Neural-network predictions for real and hypothetical materials (not first-principles results):

Q: What does ML-r²SCAN give for amorphous aluminum silicon hafnium yttrium oxide (Al0.54Si0.32Hf0.08Y0.06O1.7) (remark: a learned potential made the glass)?
A: The static dielectric constant is 7.9.

Q: What does ML-r²SCAN give for the (201) facet of monoclinic Cr2V2C3 [C2/m, No. 12]?
A: The surface energy is 2.16 J m⁻².

Q: What does ML-r2SCAN+rVV10 give for the (061) surface of Ag4AuAl [Cmmm]?
A: The electron work function is 4.69 eV.

Q: What does ML-r2SCAN+rVV10 give for amorphous aluminum strontium titanium hafnium oxide (Al0.44Sr0.32Ti0.19Hf0.05O1.46) (remark: a learned potential made the glass)?
A: The ΔE_form is -3.33 eV atom⁻¹.